Estimated by a model fitted to DFT

estimated HSE06 predicts that Cl on O's site next to interstitial Na in monoclinic ZrO2 in P21/c (remark: shallow levels aren't counted) has a E(+1/0) − E_VBM of 4.74 eV.